Read every value below as a machine-learned estimate of what the stated method would give, not as a calculation or measurement. Some random noise has been added.

When Al at a site normally held by Ga and one Te atom in place of a host P atom side by side in GaP (F-43m) is treated with ML-HSE06, the binding energy (drop in energy from two distant neutral defects to one neutral pair) is 0.5 eV.
In the ML-HSE06 description of a cluster of one Ga and two Sb substituted next to a vacancy in germanium, the full dissociation energy (cost of separating the cluster into a vacancy and individual dopants, all neutral) is 3.18 eV.
If you need the interstitial trapping energy (energy before capture minus energy after, neutral charge states throughout) for a single C2V defect in germanium with a single Na interstitial attached, ML-HSE06 gives 3.7 eV.
Estimated relaxed film-substrate work of separation for Ru(0001) on LiF(001) (rock salt structure) with Si at a dose of 6.9e14 cm^-2 trapped beneath the film (remark: this method failed a lab check: a work of adhesion's change between two substrates) (ML-r2SCAN+rVV10): 0.4 J/m2.
In this work, the interstitial-to-cluster binding energy for the O interstitial attached to the MgV cluster in silicon (remark: all defects neutral) at the ML-HSE06 level is about 2.3 eV.
For reference, the ML-r2SCAN segregation energy per atom (most stable interface position minus a position inside the semiconductor) for the Nb_i defect at the boundary between Ge(001) and a film of Cd (remark: an idealized interface) is -1.9 eV.
The pair binding strength (energy by which the neutral pair lies below its separate neutral constituents) that ML-HSE06 assigns to the first-neighbour pair formed by the Mg_Si substitutional defect and the V_Si defect in SiGe (F-43m) is 1.93 eV.
What does ML-r2SCAN give for the interfacial segregation energy (energy at the preferred interface site, taking the semiconductor interior as zero) of one In atom in place of a host Ge atom at the interface of Ge(111) with an overlayer of NiSi2 (remark: an idealized interface)? -0.6 eV.
For a system consisting of an interstitial F atom at the interface between Sn and Si(110) (remark: an idealized interface), the ML-r2SCAN segregation energy (dopant energy at the best interface site minus that inside the semiconductor) is -1.8 eV.
Q: What is the ML-HSE06 pair binding energy (energy of the isolated neutral defects minus that of the neutral pair) for the Cr-on-Ti substitution and the Li_Ti substitutional defect side by side in anatase TiO2? A: 1.6 eV.
If ML-r2SCAN is used for Se substituting for Si at the interface of Si(001) with an overlayer of Zr6FeAl2 (relaxed from COD 8104156) (remark: an idealized interface), the resulting bulk-to-interface segregation energy is -3.2 eV.
The ML-r2SCAN+rVV10 number for the relaxed work of adhesion of WB(110) (α-MoB structure) covered first with H impurities at 1.1e15 cm⁻² and then with Sn(100) (remark: this method has passed no lab check, and failed one on pairs that react) is 0.7 J/m².
In this work, the segregation energy per atom (most stable interface position minus a position inside the semiconductor) for an extra Pt atom between lattice sites at the boundary between Si(111) and a film of Fe3Si (remark: an idealized interface) at the ML-r2SCAN level is about -2.4 eV.
Question: For substitutional S on the Si site sitting between the amorphous SnO2 film and the Si(001) surface (remark: an idealized interface; a learned potential made the glass), what is the segregation energy (minimum dopant energy over interface sites minus its energy within the semiconductor) in ML-r2SCAN? Answer: -1.40 eV.
Property: pair binding energy (energy of the isolated neutral defects minus that of the neutral pair); system: the O interstitial with the Hf interstitial as its nearest neighbour in HfZrO4; ML-HSE06 value: 5.12 eV.
Turning to the Bi(0001)/CoSi2(110) (fluorite structure) stack with 5.9 atoms of S per square nanometre between the layers (remark: this method has passed no lab check, and failed one on pairs that react), the ML-r2SCAN+rVV10 work of adhesion (energy per area to part the interface into relaxed surfaces, leaving the impurity where the energy is lower) amounts to 0.4 J/m².
Method: ML-HSE06; property: defect binding energy (pair and separate parts all uncharged, positive means bound); structure: a defect pair in monolayer WSe2 with a single Hf adatom next to a single P atom replacing Se; value: 1.2 eV.
